Properties predicted by machine learning for materials that may not exist (not calculations)

* amorphous Hf71Zr20Y9 oxynitride with 38% N: ML-r²SCAN with HSE06's shift (remark: a learned potential made the glass; this method failed a lab check) estimated optical band gap (Tauc) 3.37 eV
* Ta-Ge-O glass (cation ratio Ta:Ge = 86:14): ML-r²SCAN with HSE06's shift (remark: a learned potential made the glass; this method failed a lab check) estimated optical band gap (Tauc) 4.74 eV
* Ti$_{22.7}$B$_{11.6}$Y$_{8.6}$O$_{20.6}$N$_{36.6}$ glass: ML-r²SCAN with HSE06's shift (remark: a learned potential made the glass; this method failed a lab check) estimated optical band gap (Tauc) 3.02 eV
* Hf$_{19.7}$Zr$_{11.3}$Al$_{4.2}$O$_{57.6}$N$_{7.1}$ glass: ML-r²SCAN with HSE06's shift (remark: a learned potential made the glass; this method failed a lab check) estimated optical band gap (Tauc) 4.17 eV